1. Pnma SnS(100) on P-6m2 InSe(0001): ML-r²SCAN+rVV10 (remark: this method failed a lab check) ideal work of separation 0.28 J m⁻²
2. R$\bar{3}$m NaRhO$_{2}$(10$\bar{1}$4) with a Fm$\bar{3}$m CaF$_{2}$(111) overlayer: ML-r²SCAN+rVV10 (remark: this method failed a lab check) ideal work of separation 0.72 J m⁻²
3. Pa-3 CuS2(100) on P42/mnm MnO2(100): ML-r²SCAN+rVV10 (remark: this method failed a lab check) ideal work of separation 0.77 J m⁻²
4. Cmcm Ta$_{3}$N$_{5}$(110) with a P2$_{1}$/m Bi$_{2}$In$_{4}$S$_{9}$(100) overlayer: ML-r²SCAN+rVV10 (remark: this method failed a lab check) ideal work of separation 0.60 J m⁻²
5. C2/c LaNbO4(010) on Pbcn W2C(101): ML-r²SCAN+rVV10 (remark: this method failed a lab check) ideal work of separation 2.04 J m⁻²
6. Pm$\bar{3}$m SrTiO$_{3}$(100) with a P4$_{2}$/mnm FeGa$_{3}$(111) overlayer: ML-r²SCAN+rVV10 (remark: this method failed a lab check) ideal work of separation 1.41 J m⁻²
7. Fm$\bar{3}$m LiF(100) with a P$\bar{4}$m2 InGaSb$_{2}$(100) [zincblende (110)] overlayer: ML-r²SCAN+rVV10 (remark: this method failed a lab check) ideal work of separation 0.19 J m⁻²
8. R$\bar{3}$ SbI$_{3}$(0001) with a Pnma SrZrO$_{3}$(001) overlayer: ML-r²SCAN+rVV10 (remark: this method failed a lab check) ideal work of separation 0.33 J m⁻²
9. 4H SiC(10$\bar{1}$0) with a Fm$\bar{3}$m HfO$_{2}$(111) overlayer: ML-r²SCAN+rVV10 (remark: this method failed a lab check) ideal work of separation 1.89 J m⁻²
10. P63/mcm Zr5Al3C(10-10) on P4/nmm AgLaOS(001): ML-r²SCAN+rVV10 (remark: this method failed a lab check) ideal work of separation 2.27 J m⁻²
11. Cmcm InVO$_{4}$(112) with a P6$_{3}$/mmc Zn(0001) overlayer: ML-r²SCAN+rVV10 (remark: this method failed a lab check) ideal work of separation 0.78 J m⁻²
12. P$\bar{3}$m1 PtSe$_{2}$(0001) with a P4/mmm MnIr(112) overlayer: ML-r²SCAN+rVV10 (remark: this method failed a lab check) ideal work of separation 1.82 J m⁻²
13. Cmcm NaAlF$_{4}$(010) with a P$\bar{3}$m1 Ba$_{3}$MgNb$_{2}$O$_{9}$(11$\bar{2}$0) overlayer: ML-r²SCAN+rVV10 (remark: this method failed a lab check) ideal work of separation 0.63 J m⁻²
14. P4$_{1}$2$_{1}$2 SiO$_{2}$(101) with a Fd$\bar{3}$m ZnAl$_{2}$O$_{4}$(100) overlayer: ML-r²SCAN+rVV10 (remark: this method failed a lab check) ideal work of separation 3.51 J m⁻²
15. F$\bar{4}$3m AlAs(110) with a P6$_{3}$/mmc Ru(10$\bar{1}$0) overlayer: ML-r²SCAN+rVV10 (remark: this method failed a lab check) ideal work of separation 2.95 J m⁻²
16. Pnma GeS(001) on Fd-3m ZnGa2O4(110): ML-r²SCAN+rVV10 (remark: this method failed a lab check) ideal work of separation 0.81 J m⁻²
17. Pm-3m PrMg(100) on Pn-3m Cu2O(110): ML-r²SCAN+rVV10 (remark: this method failed a lab check) ideal work of separation 4.02 J m⁻²
18. P6$_{3}$22 BaAl$_{2}$O$_{4}$(10$\bar{1}$0) with a Pnma Ni$_{2}$Si(100) overlayer, lattice match 2: ML-r²SCAN+rVV10 (remark: this method failed a lab check) ideal work of separation 1.84 J m⁻²
19. P63/mmc La(0001) on Pm-3m Ti3InN(111): ML-r²SCAN+rVV10 (remark: this method failed a lab check) ideal work of separation 2.83 J m⁻²
20. Pnma IrSi(010) on R-3m NaErS2(10-14): ML-r²SCAN+rVV10 (remark: this method failed a lab check) ideal work of separation 1.06 J m⁻²
21. Pnma TiSi(110) with a Cmc2$_{1}$ MoP$_{2}$(010) overlayer: ML-r²SCAN+rVV10 (remark: this method failed a lab check) ideal work of separation 2.00 J m⁻²
22. Im$\bar{3}$m W(100) with a Cmcm SnSe(010) overlayer: ML-r²SCAN+rVV10 (remark: this method failed a lab check) ideal work of separation 2.78 J m⁻²
23. LaMg(100) (Pm-3m) with a BaSnF6(01-12) (R-3) overlayer, lattice match 2: ML-r²SCAN+rVV10 (remark: this method failed a lab check) ideal work of separation 3.41 J m⁻²
24. R3m MoS$_{2}$(0001) with a P6$_{3}$mc GaN(11$\bar{2}$0) overlayer: ML-r²SCAN+rVV10 (remark: this method failed a lab check) ideal work of separation 0.42 J m⁻²
25. Fm$\bar{3}$m Rb$_{2}$S(110) with a P6$_{2}$22 NbSi$_{2}$(10$\bar{1}$0) overlayer, lattice match 2: ML-r²SCAN+rVV10 (remark: this method failed a lab check) ideal work of separation 1.07 J m⁻²
26. F$\bar{4}$3m InP(110) with a Pnma NiSi(001) overlayer: ML-r²SCAN+rVV10 (remark: this method failed a lab check) ideal work of separation 1.55 J m⁻²
27. Fm$\bar{3}$m KF(100) with a F$\bar{4}$3m BeTe(110) overlayer: ML-r²SCAN+rVV10 (remark: this method failed a lab check) ideal work of separation 0.14 J m⁻²
28. R$\bar{3}$c GaBO$_{3}$(10$\bar{1}$4) with a Pnma SrIn$_{2}$O$_{4}$(001) overlayer: ML-r²SCAN+rVV10 (remark: this method failed a lab check) ideal work of separation 1.32 J m⁻²
29. P2/c MgWO$_{4}$(010) with a F$\bar{4}$3m GaAs(110) overlayer: ML-r²SCAN+rVV10 (remark: this method failed a lab check) ideal work of separation 0.33 J m⁻²
30. I$\bar{4}$2d CuAlTe$_{2}$(110) with a Cm ScAl$_{3}$N$_{4}$(010) [wurtzite (11-20)] overlayer: ML-r²SCAN+rVV10 (remark: this method failed a lab check) ideal work of separation 0.91 J m⁻²
31. Pm$\bar{3}$m ZrRu(100) with a Pnma Nb$_{2}$C(100) overlayer, lattice match 4: ML-r²SCAN+rVV10 (remark: this method failed a lab check) ideal work of separation 5.04 J m⁻²
32. P6$_{3}$mc Ru$_{7}$B$_{3}$(10$\bar{1}$0) with a Pnma PdGe(011) overlayer, lattice match 2: ML-r²SCAN+rVV10 (remark: this method failed a lab check) ideal work of separation 3.45 J m⁻²